# Properties predicted by machine learning for possibly hypothetical materials (not first-principles results)

According to ML-HSE06, amorphous Se93Al7 oxide (remark: a learned potential made the glass) has an estimated gap with tail states of 4.25 eV.

At the ML-r²SCAN level, amorphous Al2O3-SrO-SiO2-Ta2O5 (molar ratio 39.1:37.7:17.4:5.8) (remark: a learned potential made the glass) shows an estimated gap with tail states of 4.19 eV.

At the ML-HSE06 level, amorphous Si80Ti13Mg7 oxynitride with 10% N (remark: a learned potential made the glass) shows an estimated gap with tail states of 3.69 eV.

According to ML-r2SCAN+D3, amorphous S73Ge21As6 (remark: a learned potential made the glass) has an estimated gap without tail states of 2.44 eV.

At the ML-r²SCAN level, amorphous SrO-SiO2-TiO2 (molar ratio 46:42:12) (remark: a learned potential made the glass) shows an estimated gap with tail states of 3.59 eV.

At the ML-HSE06 level, amorphous Se33Ge27As19Ga11Te10 (remark: a learned potential made the glass) shows an estimated gap without tail states of 1.75 eV.

According to ML-r²SCAN, amorphous Mg39Si37Ta24 oxide (remark: a learned potential made the glass) has an estimated gap with tail states of 4.01 eV.

According to ML-HSE06, amorphous SiO2-Ta2O5-La2O3 (molar ratio 81:10.7:8.3) (remark: a learned potential made the glass) has an estimated gap with tail states of 5.38 eV.

At the ML-r2SCAN+D3 level, amorphous Si63S27Ga7Ge3 (remark: a learned potential made the glass) shows an estimated gap without tail states of 1.70 eV.

According to ML-r²SCAN, amorphous Si0.91La0.09O1.55N0.27 (remark: a learned potential made the glass) has an estimated gap with tail states of 3.65 eV.

At the ML-HSE06 level, amorphous SiO2-La2O3-Y2O3 (molar ratio 70.1:16.9:13) (remark: a learned potential made the glass) shows an estimated gap with tail states of 5.78 eV.

At the ML-r2SCAN+D3 level, amorphous S37Ge33Sb30 (remark: a learned potential made the glass) shows an estimated gap without tail states of 1.27 eV.